Ba2HgF6 (Cmce) | ML-r2SCAN | estimated Eg^dir 3.63 eV
Sr2SbO2SF (No. 11) | ML-r²SCAN+rVV10 | estimated Eg^dir 3.05 eV
Ag2Ti2Te2F11 (Pnma) | ML-HSE06 | estimated Eg^dir 0.98 eV
K6SeS2 (No. 71) | ML-r2SCAN | estimated Eg^dir 2.55 eV
Cs3KZn2Br8 (No. 164) | ML-HSE06 | estimated Eg^dir 5.06 eV
CsK2MgF5 (No. 71) | ML-HSE06 | estimated Eg^dir 8.33 eV
C5H13TlN2O9P2 (P-1) | ML-HSE06 | estimated Eg^dir 5.12 eV
Zr8H10N4O4Se (No. 2) | ML-HSE06 | estimated Eg^dir 2.78 eV
FrCa2GaSnH4 (P21) | ML-r2SCAN | estimated Eg^dir 1.15 eV
Nb2AgS3I5 (No. 198) | ML-r2SCAN | estimated Eg^dir 1.46 eV
BaZrN2 (No. 194) | ML-r²SCAN+rVV10 | estimated Eg^dir 0.96 eV
Ba3Ac2UAs6 (C2/m) | ML-HSE06 | estimated Eg^dir 1.22 eV
Cd3TeS2 (No. 76) | ML-r²SCAN+rVV10 | estimated Eg^dir 1.18 eV
ScGaBr6 (No. 15) | ML-r²SCAN+rVV10 | estimated Eg^dir 3.07 eV
SrAgGaTe2Se (No. 63) | ML-HSE06 | estimated Eg^dir 1.03 eV
C14H18W2O (No. 2) | ML-HSE06 | estimated Eg^dir 2.65 eV
LiPrTe2 (No. 166) | ML-HSE06 (remark: 4f levels left out) | estimated Eg^dir 2.43 eV
YZn3P3 (P63/mmc) | ML-r²SCAN+rVV10 | estimated Eg^dir 1.49 eV
NaBa3SiS3 (No. 50) | ML-r2SCAN | estimated Eg^dir 1.19 eV
Ce4H4Cl4O8 (No. 2) | ML-r²SCAN+rVV10 | estimated Eg^dir 1.55 eV
C7H10BrO5Pa (No. 2) | ML-r²SCAN+rVV10 | estimated Eg^dir 2.77 eV
Sr3Ta6Ti4O26 (P-62m) | ML-r2SCAN | estimated Eg^dir 3.11 eV
Bi2Si3O9 (P63/m) | ML-HSE06 | estimated Eg^dir 5.25 eV
Ba2GaCrSe5 (No. 136) | ML-r²SCAN+rVV10 | estimated Eg^dir 1.07 eV